Machine-learning estimates, not calculations

{"formula": "HfZrO4", "sg": "Pc", "case": "Cu on Zr's site next to Sc on Hf's site, an ordered alloy", "xc": "ML-DFT-HSE06", "remark": "shallow levels aren't counted", "charge-state transition level (-2/-3) referenced to the VBM [eV]": 2}
{"formula": "hexagonal La2O3", "sg": "P-3m1", "case": "P on O's site next to a vacancy of O", "xc": "ML-DFT-HSE06", "binding energy of the complex (P_O⁻¹ + V_O⁻² -> (P_O–V_O)⁻³, isolated defects minus complex) [eV]": 0.27}
{"formula": "baddeleyite-type hafnium(IV) oxide", "case": "Coᵢ-Oᵢ complex", "xc": "ML-predicted DFT-HSE06", "remark": "shallow levels aren't counted", "charge-state transition level (0/-1) referenced to the VBM [eV]": 3.4}
{"formula": "zirconium(IV) silicate (ZrSiO₄)", "sg": "I4₁/amd", "case": "Se_O-Niᵢ complex", "xc": "estimated DFT-HSE06", "remark": "shallow levels aren't counted", "charge-state transition level (+5/+4) referenced to the VBM [eV]": 0.11}
{"formula": "cubic boron monoarsenide", "sg": "F-43m", "case": "Sr_B-Hᵢ complex", "xc": "estimated DFT-HSE06", "binding energy of the complex (Sr_B⁻¹ + Hᵢ⁰ -> (Sr_B–Hᵢ)⁻¹, isolated defects minus complex) [eV]": 0.57}
{"formula": "SiC", "sg": "P63mc", "case": "Na migration by the vacancy mechanism, 4H, on Si's site, paired with a vacancy of Si, charge -1", "xc": "ML-predicted DFT-HSE06", "migration barrier [eV]": 4.66}
{"formula": "corundum aluminum(III) oxide", "case": "migration of the As interstitial, +1 charge state", "xc": "estimated DFT-r2SCAN", "migration barrier [eV]": 2.28}
{"formula": "diamond cubic Si", "sg": "Fd-3m", "case": "interstitial Co next to interstitial N", "xc": "surrogate DFT-HSE06", "remark": "shallow levels aren't counted", "charge-state transition level (+1/0) referenced to the VBM [eV]": 0.19}
{"formula": "indium gallium zinc oxide (InGaZnO₄)", "sg": "P2/m", "case": "Cd_Ga-W_Zn complex, compositionally ordered alloy", "xc": "surrogate DFT-HSE06", "binding energy of the complex (EF at the CBM, isolated defects minus complex) [eV]": 0.46}
{"formula": "zincblende Si₀.₅Ge₀.₅", "case": "N_Si-Crᵢ complex, compositionally ordered alloy", "xc": "estimated DFT-HSE06", "binding energy of the complex (N_Si⁰ + Crᵢ⁺¹ -> (N_Si–Crᵢ)⁺¹, isolated defects minus complex) [eV]": 1.37}
{"formula": "2H-aluminium nitride", "case": "C_Al-Hᵢ complex", "xc": "ML-DFT-HSE06", "remark": "shallow levels aren't counted", "charge-state transition level (0/-2) referenced to the VBM [eV]": 4.67}
{"formula": "alpha-tin(II) oxide", "case": "P_Sn-Si_Sn complex", "xc": "estimated DFT-HSE06", "binding energy of the complex (P_Sn⁻¹ + Si_Sn⁰ -> (P_Sn–Si_Sn)⁻¹, isolated defects minus complex) [eV]": 0.18}
{"formula": "cubic Sc2O3", "sg": "Ia-3", "case": "Ta on Sc's site next to interstitial Cr", "xc": "ML-predicted DFT-HSE06", "remark": "shallow levels aren't counted", "charge-state transition level (-1/-2) referenced to the VBM [eV]": 5.41}
{"formula": "sinoite (disilicon dinitride oxide)", "case": "F_O-W_Si complex", "xc": "ML-predicted DFT-HSE06", "binding energy of the complex (F_O⁻¹ + W_Si⁻² -> (F_O–W_Si)⁻³, isolated defects minus complex) [eV]": 0.19}
{"formula": "α-quartz germanium(IV) oxide", "sg": "P3₁21", "case": "Ca_Ge-Mg_Ge complex", "xc": "ML-predicted DFT-HSE06", "remark": "shallow levels aren't counted", "charge-state transition level (-1/-2) referenced to the VBM [eV]": 3.31}
{"formula": "bixbyite In2O3", "sg": "Ia-3", "case": "Al on In's site next to Ca on In's site", "xc": "ML-estimated DFT-HSE06", "binding energy of the complex (EF at midgap, isolated defects minus complex) [eV]": 0.06}